# Output of a DFT surrogate (not simulated directly)

According to ML-r2SCAN, Bi2GaSe (R-3m) has a shear modulus μ of 15.1 GPa.